Formula	Symmetry	System	Functional	Remark	Result
amorphous Ba11Y9Te80	-	-	ML-r2SCAN+rVV10	a learned potential made the glass	Young's modulus E 23.2 GPa
ZnTi2O2(PO4)2	P21/c	-	ML-r2SCAN	-	εs 13.8
Sr3Rh2Ag4	C2/m	-	ML-r2SCAN	-	plasma energy 3.01 eV
Y2Mo4O15	P21/c	Nb on Mo's site	ML-r2SCAN with HSE06 band edges	further charges may be stable	charge-state transition level (+/0) referenced to the VBM 1.44 eV
orthorhombic Ca3AsN(100)/orthorhombic strontium metatantalate (001) heterojunction, coincidence cell 2	-	-	ML-r2SCAN+rVV10 with HSE06 band edges	-	band offset VBM(film) − VBM(substrate) 4.31 eV
Tl2MoO6(100) slab	Aea2	-	ML-r2SCAN	-	surface energy γ 0.53 J/m2
MgS2O7(0001) slab	P6_3/m	-	ML-r2SCAN+U	-	IP 8.80 eV
TiCuGaGe	Pmmm	-	ML-r2SCAN	-	bulk modulus 130 GPa
orthorhombic barium iodide (001)/cubic germanium(111) heterojunction	-	-	ML-r2SCAN+rVV10 with HSE06 band edges	-	band offset VBM(film) − VBM(substrate) -2.19 eV
LaNi3B2	P1	-	ML-r2SCAN	-	ρ(300 K) 75 micro-ohm cm
GaAlF6	R-3	(01-12) surface, from the bulk band edges	ML-HSE06	-	IP 12.06 eV
Fm-3m Cu(111) on R-3m NaScO2(10-14)	-	-	ML-r2SCAN+rVV10 with HSE06 band edges	this method failed a lab check	n-type SBH 2.56 eV
CaP2O6N2H6	P-3	-	ML-r2SCAN+rVV10	-	formation energy -1.65 eV per atom
aluminum arsenide/Al0.1875Ga0.8125As0.5625Sb0.4375 heterojunction on Ge(110)	-	-	ML-HSE06 with spin–orbit coupling	this method failed a lab check	band offset CBM(second layer) − CBM(first layer) 0.09 eV
a-Nb2O5–SiO2–PbO (48.1 mol% Nb2O5, 35.6 mol% SiO2, 16.3 mol% PbO)	-	-	ML-r2SCAN	a learned potential made the glass	static relative permittivity εr 16.2
SrMgTe2(001) slab	P2/m	-	ML-r2SCAN+rVV10	-	IP 5.37 eV
hexagonal hafnium(10-11)/cubic potassium zinc fluoride (110)	-	-	ML-r2SCAN+rVV10	this method failed a lab check	work of separation per unit area 2.20 J/m2
PrCuGa	P-62m	-	ML-r2SCAN	-	bulk modulus 75 GPa
Ca3GeSe2S2(110) slab	Pmn2_1	-	ML-r2SCAN+rVV10	-	IP 4.61 eV
SrFI	P4/nmm	-	ML-r2SCAN	-	high-frequency dielectric constant ε∞ (r2SCAN) 3.33
CaAgLuTe3	P2_1/m	Zr substitutional on Lu	ML-HSE06	further charges may be stable	charge-state transition level (+/0) referenced to the VBM 0.80 eV
cubic LuIr2(110)/cubic zinc chromite (100)	-	-	ML-r2SCAN+rVV10	this method failed a lab check	work of separation per unit area 3.53 J/m2
ordered In0.5Ga0.5	P4/mmm	-	ML-r2SCAN	-	plasma energy 9.91 eV
PtPd6Ga	P4/mmm	-	ML-r2SCAN	-	plasma energy 4.53 eV